Compound; Space group; Theory; Cohesion energy [eV/atom]
RaZnSnS4; Ama2; ML-r2SCAN+rVV10; 3.94
tetragonal Mg2 Se1 Si2; #127; ML-r2SCAN; 3.42
YRu2GeC; Cmcm; ML-r2SCAN; 6.20
Ba3Co4Sr4As4Se5; P-4m2; ML-r2SCAN+rVV10; 4.39